Estimated by a model fitted to DFT

Calculations on Cu3Ge(001)/SrNiF6(11-20) with surrogate r2SCAN+rVV10 (remark: this method failed a lab check: work of separation) yield a work of separation of 1.59 J m⁻². Calculations on Zr3AlN(001)/Pt2Si(100) with surrogate r2SCAN+rVV10 yield a work of separation of 3.62 J m⁻². With surrogate r2SCAN+rVV10, we obtain for PdCoO2(01-12)/NaNO3(11-20) (remark: this method failed a lab check: work of separation) a work of separation of 0.78 J m⁻². With surrogate r2SCAN+rVV10, we obtain for PtSi(011)/trigonal La2O3(0001) (remark: this method failed a lab check: work of separation) a work of separation of 1.72 J m⁻². With surrogate r2SCAN+rVV10, we obtain for P42/n Hf3Ge(100) on I-42d CaGeN2(001) (remark: this method failed a lab check: work of separation) a work of separation of 3.3 J m⁻². With surrogate r2SCAN+rVV10, we obtain for Ni3C(11-23)/BiInO3(010) (remark: this method failed a lab check: work of separation) a work of separation of 1.77 J m⁻². With surrogate r2SCAN+rVV10, we obtain for Fe3Al2Si4(001)/Ti2InN(10-10) a work of separation of 2.12 J m⁻². Calculations on Im-3m V(110) on Pm-3m SrMg(111) with surrogate r2SCAN+rVV10 yield a work of separation of 2.28 J m⁻². Calculations on P-3m1 PtTe2(0001) on P6/mmm TaB2(0001) with surrogate r2SCAN+rVV10 yield a work of separation of 2.05 J m⁻². With surrogate r2SCAN+rVV10, we obtain for WSi2(101)/CrB(010) a work of separation of 4.38 J m⁻². With surrogate r2SCAN+rVV10, we obtain for HfH2(101)/Gd2BiO2(001) a work of separation of 1.7 J m⁻². With surrogate r2SCAN+rVV10, we obtain for Fm-3m LiF(100) on I-42d CaGeN2(100) a work of separation of 0.62 J m⁻².